Values estimated by a neural network for materials that may not exist (not calculations)

We ran ML-r2SCAN+rVV10 on Cs2KLuAs2 (Pmn21) (temperature: 300) and found that its directionally averaged lattice thermal conductivity κ_l at 300 K for a monoisotopic composition (Peierls–Boltzmann equation, r2SCAN) is 0.57 W m-1 K-1.
When Ni(SeCN)2 (C2/m) (T = 300 K) is calculated with ML-r2SCAN+rVV10, the phonon thermal conductivity of the isotopically pure crystal is 6.6 W m-1 K-1.
We ran ML-r2SCAN+rVV10 on Zn2BeIn4Te9 (C2/m) (T = 300 K) and found that its phonon thermal conductivity of the isotopically pure crystal is 2.36 W m-1 K-1.
When Bi2MgPtO6 (R3) (at 300 K) is calculated with ML-r2SCAN+U, the phonon thermal conductivity of the isotopically pure crystal is 4.2 W m-1 K-1.